# Learned estimates of DFT results for materials that may not exist

formula, symmetry, case, method, remark, result
Ba8Zr3Al21VB7, #1, -, ML-DFT-r2SCAN, -, formation energy from the elements -0.3 eV atom⁻¹
TeS, P1, -, ML-r²SCAN and r²SCAN+rVV10, -, static dielectric constant 17
R-3m CdCN2(01-12) on Pm-3m RbCaF3(110), -, -, ML-r²SCAN+rVV10, this method failed a lab check, work of separation 0.8 J m⁻²
I41/amd HfSiO4(100) on Cc Ga2Se3(010), -, -, ML-r²SCAN+rVV10 with HSE06 band edges, -, barrier height for holes going from HfSiO4 to Ga2Se3 -3.6 eV
"Al2O3–crystalline VWN2 interface, with 2 interfacial O atoms per nm²", -, -, ML-DFT-r2SCAN, a learned potential made the glass, unrelaxed interfacial separation energy per unit area 2.4 J m⁻²
LiLaTe2, #59, -, ML-r²SCANh, -, ion-clamped dielectric constant 7.0
Al2O3–SbSr interface, -, -, ML-DFT-r2SCAN, a learned potential made the glass, unrelaxed interfacial separation energy per unit area 1.5 J m⁻²
Ti2FeGe3As9Pd7, #123, -, ML-DFT-r2SCAN, -, ωp 3.0 eV
Sr2Zn2O2SeS, #156, Li substituting for Zn (Li_Zn), ML-r²SCAN with HSE06 band edges, further charges may be stable, (0/−) defect level above the top of the valence band 0.4 eV
HfO2–crystalline W3MoC4 interface, -, -, ML-DFT-r2SCAN, a learned potential made the glass; this method failed a lab check, effective workfunction Φ_eff 4.2 eV
amorphous In0.28Sn0.25Mg0.24Zn0.23O1.39, -, -, ML-DFT-r2SCAN, a learned potential made the glass, zero-frequency dielectric constant 14
Mg2PtO4(210) surface, #91, -, ML-DFT-r2SCAN, -, surface energy 1.9 J m⁻²
Ge/AlAs0.9375P0.0625 on GaAs(001), -, -, ML-HSE06 + SOC, this method failed a lab check, barrier height for electrons going from Ge to AlAs0.9375P0.0625 -0.1 eV
"ZrO2–Mo3Nb interface, with 4.5 interfacial O atoms per nm²", -, -, ML-DFT-r2SCAN, a learned potential made the glass; this method failed a lab check, effective workfunction Φ_eff 4.1 eV
amorphous SiO2/HfO2 with an oxide layer of 75% Dy and 25% Te, -, -, ML-DFT-r2SCAN, a learned potential made the glass; this method failed a lab check; the HfO2 is largely crystalline, threshold voltage shift -0.42 V
Ca4PCl5(001) surface, #12, -, ML-DFT-r2SCAN, -, ionisation energy 5.0 eV
AgRu(PO4)2(40-1) surface, #12, -, ML-DFT-r2SCAN, -, surface energy 0.7 J m⁻²
C4H12Cl4FeN(011) surface, #28, from the bulk band edges, ML-r²SCAN+rVV10, -, ionisation energy 7.1 eV
Hf (hafnium), #194, isolated V solute atom, ML-DFT-r2SCAN, -, solution energy relative to the elemental solute 0.6 eV
Ga2AsP (112) [zincblende (110)]/TiS2 (0001) interface, -, -, ML-r²SCAN+rVV10 with HSE06 band edges, -, barrier height for holes going from Ga2AsP to TiS2 0.1 eV
amorphous Al0.86Sn0.14O1.57, -, -, ML-r²SCAN+rVV10, a learned potential made the glass, formation energy per atom (E_form) -2.9 eV atom⁻¹
amorphous Al0.52Si0.48OxNy (N/(N+O) = 0.37), -, -, ML-r²SCAN with HSE06's shift, a learned potential made the glass; this method failed a lab check, estimated optical band gap (Tauc) 5.2 eV
GaAlSe3, #12, -, ML-rev-vdW-DF2, -, estimated energy band gap 1.0 eV
PtSi (011) with an YPt2 (100) overlayer, -, -, ML-r²SCAN+rVV10, this method failed a lab check, work of separation 3.2 J m⁻²
BaLiScSe3, P21/m, K on Ba's site, ML-r²SCAN+rVV10 with HSE06 band edges, further charges may be stable, (0/−) defect level above the top of the valence band 0.1 eV
ScTi2TaN2, #194, -, ML-DFT-r2SCAN, -, shear modulus 110 GPa
Ca4Co2GaCu, #123, -, ML-DFT-r2SCAN, -, formation energy from the elements 0.0 eV atom⁻¹
HgSb2, #164, -, ML-PBEsol + SOC, -, ρ(300 K) 24 μΩ·cm
SrRhPb, Pnma, (100) surface, ML-DFT-PBEsol, -, surface energy 0.9 J m⁻²
Si (110) contacted by NbRh, -, -, ML-DFT-r2SCAN, -, interfacial energy per unit area (γ_int) -0.5 J m⁻²
WMoS4, #38, N substituting for S (N_S), ML-DFT-HSE06, further charges may be stable, (0/−) defect level above the top of the valence band 0.2 eV
Ho3AgSiS7, #173, -, ML-DFT-HSE06, -, ion-clamped dielectric constant 6.5